Predictions of a model fitted to DFT for known or invented materials (not calculations)

- ML SnS$_2$/Sc(0001): ML-r²SCAN+rVV10 unrelaxed work of separation 8.99 J/m²